{"compound": "tetragonal CoCaLiF6", "space_group": "I-42m, #121", "method": "ML-r2SCAN+U", "remark": "without LO-TO splitting", "highest-frequency Γ mode without LO–TO splitting [cm-1]": 565}
{"compound": "Y3In2Ga3O12", "space_group": "Ia-3d", "method": "ML-r2SCAN", "conduction-band effective mass [m_e]": 0.3}